A fitted model's guesses for known or invented materials

Calculations on the interface of Al₀.₃₇₅Ga₀.₆₂₅As with Al₀.₃₇₅Ga₀.₆₂₅P, pseudomorphic on GaAs₀.₂₅P₀.₇₅(110) with ML-HSE06 + spin-orbit coupling (remark: this method failed a lab check) yield a VBO (Al₀.₃₇₅Ga₀.₆₂₅As relative to Al₀.₃₇₅Ga₀.₆₂₅P) of 0.7 eV.